Neural-network predictions for materials that may not exist (not simulated directly).

| compound | space group | system | method | remark | result |
|---|---|---|---|---|---|
| P63/mmc Mo2GaC(0001) on Im-3m Fe(100) | - | - | ML-r2SCAN+rVV10 | this method failed a lab check | work of separation 4.6 J/m² |
| Co3O2Cl4 | P21/c | 300 K | ML-r2SCAN+U | - | isotopically pure lattice thermal conductivity 2.9 W/(m K) |
| C2H10Fe2Ge4Br2O12 | P-1 | - | ML-HSE | - | predicted band gap 3.4 eV |
| magnesium indium sulfide Mg3In2S6 | R3 | - | ML-r²SCAN | - | electron effective mass 0.3 electron masses |
| YPt2 on a GaN(0001) substrate | - | - | ML-r2SCAN with HSE06 band edges | this method failed a lab check | electron barrier 1.5 eV |
| YRh2(100)/GaAs(100) junction, coincidence cell 2 | - | - | ML-r2SCAN+rVV10 | this method failed a lab check | work of separation 3.0 J/m² |
| sodium protactinium phosphide NaPaP2 | R-3m | (01-18) surface plane, from the bulk band edges | ML-HSE | - | ionization energy 4.8 eV |
| NaSrBe2(BO3)2F | Cc | - | ML-r²SCAN | - | hole mass 5 m_e |